According to ML-HSE06, on the structure from r2SCAN+U, Ba3Ni2O6 (R-3c, no. 167) has an electronic permittivity of 4.72. According to ML-r2SCAN meta-GGA, Sm(SeO3)F (Pnma, no. 62) has an electronic permittivity of 2.92. According to ML-r2SCAN meta-GGA, Co3IrSb4S4 (R3, no. 146) has an electronic permittivity of 19.4. According to ML-HSE06 hybrid DFT, Sr5VN5 (Pbcm) has an electronic permittivity of 5.44. According to ML-r2SCAN+rVV10 and PBEsol+U, Tl3Bi2ScS6 (Fdd2, no. 43) has an electronic permittivity of 12.5. At the ML-r2SCAN and r2SCAN+rVV10 level, Ra2Y3BO8 (R-3) shows an electronic permittivity of 3.81. According to ML-r2SCAN meta-GGA, ZrNbO4 (Cm, no. 8) has an electronic permittivity of 7.05. At the ML-r2SCAN meta-GGA level, KY3GaB9O20 (Ima2, no. 46) shows an electronic permittivity of 2.90.